compound & space group & case & theory & remark & result \\
\hline
In(110)/Y$_2$O$_3$(110) contact & - & - & ML-r2SCAN+rVV10 with HSE06 band edges & this method failed a lab check & n-type barrier height 1.8 eV \\
Yb6Al6Co3Ge8 & C2/m & - & ML-DFT-r2SCAN & - & unscreened plasma frequency 1.7 eV \\
ScW(PO$_4$)$_3$ & P2$_1$/c & $\mathrm{v_{W}}^{0}$, W-rich & ML-DFT-r2SCAN & - & defect formation enthalpy ΔH$_f$ 15.6 eV \\
V2C on AlN(000-1) & - & - & ML-DFT-r2SCAN & - & interface energy E$_{int}$ 3.0 J m-2 \\
Gd$_3$YTa$_{12}$O$_{36}$ & Cm & - & ML-r2SCANh & - & static k value 33 \\
LiSc$_3$Zn$_5$Ni & P2/c & - & ML-DFT-r2SCAN & - & enthalpy of formation -0.3 eV/atom \\
Co(Hg) alloy at 900 K & - & - & ML-DFT-r2SCAN & - & Gibbs energy of GB segregation -0.7 eV \\
C$_{23}$H$_{16}$ & P$\bar{1}$ & $\mathrm{v_{C}}$ & ML-DD-RSH-CAM & further charges may be stable & (0/−) acceptor level above the valence band 3.6 eV \\